Estimates, from a fitted model

# ML-estimated direct gap [eV]; ML-estimated band gap [eV]; ML-estimated heat of formation [eV per atom]
AgSb(PSe<sub>3</sub>)<sub>2</sub>, 1.76 1.7 -0.19
BaGe<sub>3</sub>Bi<sub>3</sub>F<sub>23</sub>, 6.90 5.3 -2.66
GeS0.83Se0.17, 1.51 1.5 -0.33
BaGaCuS<sub>3</sub>, 2.81 2.6 -1.36
AsEuNaO<sub>4</sub> (Ama2), 2.47 2.8 -2.43
Li<sub>2</sub>Nb<sub>4</sub>O<sub>11</sub> (R3c), 3.90 3.8 -2.82
Rb<sub>2</sub>Pd<sub>0.92</sub>Pt<sub>0.08</sub>C<sub>2</sub>, 2.53 2.6 -0.04
Ba<sub>8</sub>Zr<sub>3</sub>Cd<sub>3</sub>S<sub>18</sub>, 2.53 2.3 -1.96